Estimates for ideal, clean interfaces

According to ML-estimated r²SCAN+rVV10, Pm-3m TiRu(110) on P-3m1 CaI2(0001) (remark: this method failed a lab check: work of separation) has an ideal work of separation of 0.31 J/m2. According to ML-estimated r²SCAN+rVV10, TiAl(110) on top of perovskite CaSnO3(100) (remark: this method failed a lab check: work of separation) has an ideal work of separation of 3.07 J/m2.